Output of a DFT surrogate for materials that may not exist.

compound & space group & system & theory & remark & result \\
\hline
C$_6$H$_2$Cl$_3$OTl & C2/c, monoclinic & - & ML-r2SCAN+rVV10 & - & shear modulus 6.1 GPa \\
DyTaO$_4$ & Pnna, orthorhombic & (101)-oriented surface, from the bulk band edges & ML-r2SCAN meta-GGA & 4f levels left out & ionization energy 6.11 eV \\
KRb2Cd2Cl7 & I4/mmm & - & ML-r2SCAN+rVV10 & - & mean electron mass 0.45 m_e \\
Cu$_4$Fe$_3$GaO$_8$ & P-62m, hexagonal & - & ML-r2SCAN+U & - & shear modulus 46.3 GPa \\